# Estimates from a network trained on simulations for materials that may not exist (not first-principles results)

| formula | functional | remark | valence band offset Ev(first layer) − Ev(second layer) [eV] |
|---|---|---|---|
| PbHf0.25Ti0.75O3/K0.5Ag0.5TaO3 heterojunction grown on Sr0.5Pb0.5HfO3(001) | an ML model of a dielectric-dependent hybrid + spin-orbit coupling | this method failed a lab check | 0.65 |
| PbTiO3/BaTiO3 heterojunction grown on CaTiO3(001) | an ML model of a dielectric-dependent hybrid + spin-orbit coupling | this method failed a lab check | 1.05 |
| PbTiO3/AgNbO3 on SrTiO3(001) | an ML model of a dielectric-dependent hybrid + spin-orbit coupling | this method failed a lab check | 0.27 |
| SrTiO3/YScO3 heterojunction grown on K0.5Ag0.5TaO3(001) | an ML model of a dielectric-dependent hybrid + spin-orbit coupling | this method failed a lab check | 0.33 |